Learned estimates of DFT results for known or invented materials (not calculations).

orthorhombic ZnMgBaP<sub>2</sub> (space group Pnma, #62) / ML-HSEsol (remark: without LO-TO splitting) / top optical phonon: 359 cm⁻¹
marcasite-type CuSe<sub>2</sub>(101)/tetragonal PbTiO<sub>3</sub>(100) interface / ML-r2SCAN+rVV10 (remark: this method failed a lab check) / work of separation: 0.5 J/m²
rhombohedral PdGeF<sub>6</sub> (space group R-3, #148), 300 K / ML-r²SCAN / isotopically pure lattice thermal conductivity: 8 W/(m K)
cubic AgSbF<sub>6</sub>(100)/orthorhombic Ca<sub>3</sub>AsN(001) junction, fit 2 / ML-r2SCAN+rVV10 with HSE06 band edges / valence offset (film less substrate): -3.4 eV
tetragonal Mg<sub>4</sub>Sr (space group I4/m, #87) / ML-r²SCAN / shear modulus: 14 GPa
rhombohedral ordered MgSe<sub>0.75</sub>S<sub>0.25</sub> (space group R3m, #160), sulfur vacancy, growth conditions most conducive to defect formation / ML-r2SCAN+rVV10 with HSE06 band edges (remark: further charges may be stable) / formation energy with Fermi level in mid gap: 1.1 eV
orthorhombic CaBiO<sub>4</sub>CF (space group Pcca, #54) / ML-HSE / electronic permittivity: 3.5
monoclinic BeCl<sub>2</sub>·4H<sub>2</sub>O (space group P2<sub>1</sub>/c, #14) / ML-r2SCAN+rVV10 / mean electron mass: 0.5 electron masses
amorphous Si46Al35Li14B5 oxide / ML-r2SCAN+rVV10 (remark: a learned potential made the glass) / Young's modulus: 79 GPa
tetragonal ordered ZnSiSn<sub>0.875</sub>Ge<sub>0.125</sub>O<sub>5</sub> (space group P4mm, #99) / ML-r²SCAN / mean lattice thermal conductivity with one isotope of each element at 300 K by the Boltzmann equation in r2SCAN: 7 W/(m K)
monoclinic HgMg<sub>2</sub>Te<sub>3</sub> (space group Cc, #9), antisite tellurium on the magnesium sublattice / ML-r2SCAN with HSE06 band edges (remark: further charges may be stable) / transition level above valence band (+1/0): 0.7 eV
amorphous W37Cu63 / ML-r²SCAN (remark: a learned potential made the glass) / formation energy: 0.4 eV/atom
tetragonal Pd<sub>9</sub>HfY<sub>2</sub> (space group P4/mmm, #123) / ML-r²SCAN / shear modulus: 69 GPa
InP/HgS on GaAs(001) / ML-HSE06 + SOC (remark: this method failed a lab check) / hole barrier from the first layer into the second: 0.2 eV
Hf9Ni10Ge6Te6C6 (space group P4/nmm), (001) surface / ML-r²SCAN / surface energy: 0.1 J/m²
HfV3W3O11 (space group P3m1) / ML-r2SCAN+U / energy of formation: -2.4 eV per atom